Approximate values: calculated results with some random noise added.

Going by approximate r2SCAN meta-GGA, the 3D migration energy barrier E_m for nitrogen interstitial migration in cubic zinc selenide (F-43m, zinc-blende, charge state +1, unpaired electrons: 2) (remark: If the spin changes on the way, to 0 unpaired electrons, the barrier in r2SCAN could be as low as 0.99 eV; If the spin changes on the way, to 0 unpaired electrons, the barrier in HSE06 could be as low as 1.06 eV; In r2SCAN, in the smaller cell, this record's own spin lies at only 0.99 eV at the highest saddle of the path with 0 unpaired electrons) should be 1.51 eV.
According to approximate r2SCAN meta-GGA, the 3D migration energy barrier E_m for platinum interstitial migration in cubic gallium antimonide (F-43m, zinc-blende, charge state 0) equals 0.43 eV.
The approximate HSE06 hybrid DFT number for the 3D migration energy barrier E_m of hydrogen interstitial migration in cubic magnesium oxide (Fm-3m, rock-salt, charge state -1) is about 0.40 eV.
In the case of germanium interstitial migration in cubic boron nitride (F-43m, zinc-blende, charge state +2), the 3D migration energy barrier E_m from approximate r2SCAN meta-GGA is 4.69 eV.
Q: What is the approximate r2SCAN meta-GGA migration energy (E_m) parallel to [0 1 0] for As migration by the vacancy mechanism in NiSi (Pnma, orthorhombic, on Si's site, paired with a vacancy of Si)? A: 1.48 eV.
Approximate r2SCAN meta-GGA 3D migration energy barrier E_m for As migration by the vacancy mechanism in ZrN (Fm-3m, rock-salt, on N's site, paired with a vacancy of N): about 3.77 eV.
Within the approximate HSE06 hybrid DFT approximation, the 3D migration energy barrier E_m for boron interstitial migration in cubic gallium arsenide (F-43m, zinc-blende, charge state +1) takes the value about 0.58 eV.
